Estimates for ideal, clean interfaces

Formula & Theory & Remark & Work of separation [J/m²] \\
\hline
Pm-3m RuAl(111) on Pnma YScO3(110) & ML-r²SCAN+rVV10 & this method failed a lab check: work of separation & 1.81 \\
SrTl(111) (Pm$\bar{3}$m)/FeNi$_{3}$(111) (Pm$\bar{3}$m) interface & ML-r²SCAN+rVV10 & - & 2.28 \\
Ca₄P₂O(001) [I4/mmm]/Rb₂PtCl₆(100) [Fm3̄m] interface & ML-r²SCAN+rVV10 & - & 0.3 \\
Rh(111) (Fm$\bar{3}$m)/CdTe(111)B (F$\bar{4}$3m) interface & ML-r²SCAN+rVV10 & this method failed a lab check: work of separation & 2.11 \\
P63/mmc WSe2(0001) on P4/nmm Bi2OS2(001) & ML-r²SCAN+rVV10 & - & 0.35 \\
SiTe$_{2}$(01$\bar{1}$1) (P$\bar{3}$m1)/Pt$_{2}$Si(101) (I4/mmm) interface & ML-r²SCAN+rVV10 & - & 1.35 \\
Fm-3m Rh(100) on P-3m1 SrZn2As2(0001) & ML-r²SCAN+rVV10 & this method failed a lab check: work of separation & 2.66 \\
Cu₆Sn₅(100) [C2/c]/Rb₂PtCl₆(110) [Fm3̄m] interface & ML-r²SCAN+rVV10 & this method failed a lab check: work of separation & 0.53 \\
ZrB$_{2}$(10$\bar{1}$1) (P6/mmm)/Nb$_{4}$AlC$_{3}$(0001) (P6$_{3}$/mmc) interface & ML-r²SCAN+rVV10 & - & 4.24 \\
Au(111) (Fm$\bar{3}$m)/Ti$_{5}$Si$_{3}$(10$\bar{1}$1) (P6$_{3}$/mcm) interface & ML-r²SCAN+rVV10 & - & 3.31 \\
Re(0001) on VN(001) & ML-r²SCAN+rVV10 & this method has passed no lab check, and failed one on pairs that react & 2.64 \\
Pt(111) (Fm$\bar{3}$m)/Nb(100) (Im$\bar{3}$m) interface & ML-r²SCAN+rVV10 & - & 5.42 \\
Ni$_{2}$In$_{3}$(0001) (P$\bar{3}$m1)/RbTmO$_{2}$(10$\bar{1}$4) (R$\bar{3}$m) interface & ML-r²SCAN+rVV10 & this method failed a lab check: work of separation & 0.84 \\
Ti$_{9}$Se$_{2}$(100) (Pbam)/Pt$_{2}$Te$_{3}$(0001) (R$\bar{3}$m) interface & ML-r²SCAN+rVV10 & - & 2.15 \\
Co(100) (Fm$\bar{3}$m)/PtSi(100) (Pnma) interface & ML-r²SCAN+rVV10 & - & 3.59 \\
TiRe(110) (Pm$\bar{3}$m)/CuInSe$_{2}$(101) (I$\bar{4}$2d) interface & ML-r²SCAN+rVV10 & this method failed a lab check: work of separation & 2.81 \\
I4/m Ti5Te4(110) on I41/amd Sn(100) & ML-r²SCAN+rVV10 & - & 0.59 \\
FeAl$_{6}$(100) (Cmcm)/Th(100) (Fm$\bar{3}$m) interface & ML-r²SCAN+rVV10 & - & 2.66 \\
Ru$_{2}$Si(100) (Pnma)/NaNO$_{3}$(11$\bar{2}$0) (R$\bar{3}$c) interface & ML-r²SCAN+rVV10 & this method failed a lab check: work of separation & 1.12 \\
TiCoSb(110) (F$\bar{4}$3m)/RbLuS$_{2}$(10$\bar{1}$4) (R$\bar{3}$m) interface & ML-r²SCAN+rVV10 & - & 0.81 \\
P63/mmc Ti2AlC(0001) on Cmc21 Si2N2O(110) & ML-r²SCAN+rVV10 & this method failed a lab check: work of separation & 3.18 \\
MgCu$_{2}$(100) (Fd$\bar{3}$m)/TaB$_{2}$(10$\bar{1}$2) (P6/mmm) interface & ML-r²SCAN+rVV10 & - & 3.4 \\
MoB$_{2}$(10$\bar{1}$4) (R$\bar{3}$m)/BaAg$_{2}$(011) (Imma) interface & ML-r²SCAN+rVV10 & - & 1.78 \\
WP$_{2}$(021) (Cmc2$_{1}$)/ZrH$_{2}$(101) (I4/mmm) interface & ML-r²SCAN+rVV10 & - & 2.44 \\
P-6m2 NbN(10-12) on P4mm BaTiO3(110) & ML-r²SCAN+rVV10 & this method failed a lab check: work of separation & 2.98 \\
AgCoO$_{2}$(0001) (P6$_{3}$/mmc)/SiS$_{2}$(100) (Ibam) interface & ML-r²SCAN+rVV10 & - & 0.62 \\
Rb$_{2}$Se$_{3}$(110) (Cmc2$_{1}$)/InI(010) (Cmcm) interface & ML-r²SCAN+rVV10 & - & 0.26 \\
W$_{5}$Si$_{3}$(100) (I4/mcm)/Ga$_{2}$O$_{3}$(10$\bar{1}$1) (R$\bar{3}$c) interface & ML-r²SCAN+rVV10 & this method failed a lab check: work of separation & 2.35 \\
HfTe$_{2}$(0001) (P$\bar{3}$m1)/MnTiO$_{3}$(0001) (R$\bar{3}$) interface & ML-r²SCAN+rVV10 & this method failed a lab check: work of separation & 0.5 \\
P42/mnm MoO2(101) on Pm-3m VIr3(110) & ML-r²SCAN+rVV10 & - & 3.29 \\
PtCoO$_{2}$(01$\bar{1}$2) (R$\bar{3}$m)/NdHg(111) (Pm$\bar{3}$m) interface & ML-r²SCAN+rVV10 & - & 2.92 \\
6H SiC(0001)B/FeAs$_{2}$(001) (Pnnm) interface & ML-r²SCAN+rVV10 & - & 3.12 \\